Estimated by a model fitted to DFT

* α-Al2O3, phosphorus atom occupying an aluminum site paired with a missing aluminum atom: ML-HSE06 (remark: shallow levels aren't counted) ε(+1/0) referenced to the valence band edge 1.11 eV
* 4H-SiC, interstitial Si atom directly beside one Sc atom in place of a host C atom: ML-predicted HSE06 (remark: shallow levels aren't counted) (+1/0) level measured from the valence band maximum 2.69 eV
* rhombohedral LaAlO3 (R-3c), N_O-Zn_La pair: ML-estimated HSE06 (remark: shallow levels aren't counted) (-1/-2) level measured from the valence band maximum 2.17 eV
* monoclinic ZrO2 (P21/c), Mn_Zr-Sc_Zr complex: ML-predicted HSE06 (remark: shallow levels aren't counted) transition level for +2/+1 relative to the VBM 0.31 eV